# Estimates from a network trained on simulations for known or invented materials (not first-principles results)

We ran ML-r2SCAN+rVV10 on bilayer VTe2 (remark: this method failed a lab check) and found that its W_sep is 0.361 J/m^2.
We ran ML-DFT-HSE06 on the (100) surface of Ba6Sn3B2Se6S9 (C2) (from the bulk band edges) and found that its E_vac − E_VBM is 5.71 eV.
When an isolated Zn impurity in face-centered cubic Pd is calculated with ML-DFT-r2SCAN, the enthalpy of solution from the pure element is -1.49 eV.
We ran ML-DFT-r2SCAN on amorphous silicon zirconium oxynitride (Zr/(Si+Zr) = 0.11, N/(N+O) = 0.71) (remark: a learned potential made the glass) and found that its static k value is 9.0.
When fcc Co(100)/cubic PbS(100) is calculated with ML-r2SCAN+rVV10 with HSE06 band edges (remark: this method failed a lab check), the Schottky barrier to the conduction band is -0.16 eV.
We ran ML-DFT-r2SCAN on a film of HfNi on amorphous SiO2 (remark: a learned potential made the glass; this method failed a lab check) and found that its effective workfunction Φ_eff is 3.79 eV.
When Y9In11Sn2Pt (Imm2, orthorhombic) is calculated with ML-DFT-r2SCAN, the bulk modulus B is 66 GPa.
When the (0 0 1) facet of KMgSb (P4/nmm, tetragonal) is calculated with ML-DFT-r2SCAN, the E_vac − E_VBM is 2.37 eV.
When SrSn0.25Ti0.75O3/La0.5Bi0.5ScO3, pseudomorphic on Ba0.5Pb0.5TiO3(001) is calculated with an ML model of a dielectric-dependent hybrid with spin–orbit coupling (remark: this method failed a lab check), the conduction band offset of La0.5Bi0.5ScO3 with respect to SrSn0.25Ti0.75O3 is 0.92 eV.
We ran ML-DFT-r2SCAN on CuPd2S4 (Fd-3m, cubic) (remark: without LO-TO splitting) and found that its ω_max(Γ) is 362 cm^-1.
When Dy3ScS6 (Ia-3, cubic) is calculated with ML-r2SCAN0, the εs is 12.9.
When Pt3Pb on AlGaSb2(001) is calculated with ML-r2SCAN with HSE06 band edges (remark: this method failed a lab check), the Schottky barrier to the conduction band is 0.52 eV.
When HfO2(001) [Pbca] deposited on hexagonal WSe2(0001) is calculated with ML-r2SCAN+rVV10 with HSE06 band edges, the valence band offset of HfO2 with respect to WSe2 is -3.68 eV.
We ran ML-HSE06 with spin–orbit coupling on B0.625Ge0.375/In0.125Al0.25Ga0.625As on GaAs(001) (remark: this method failed a lab check) and found that its conduction band offset of In0.125Al0.25Ga0.625As with respect to B0.625Ge0.375 is -0.01 eV.
We ran ML-DFT-r2SCAN on the (1 1 0) facet of Ni5AsSe2 (I4/mmm, tetragonal) and found that its surface formation energy is 0.65 J/m^2.
We ran ML-r2SCAN+rVV10 on monolayer SnSe/IrO2(110) and found that its unrelaxed interfacial cleavage energy is 2.49 J/m^2.